Machine-learning estimates, not calculations

α-Al2O3, C_O-Mn_Al pair by surrogate HSE06 hybrid DFT (remark: shallow levels aren't counted) → (+7/+5) transition level above the valence band 0.06 eV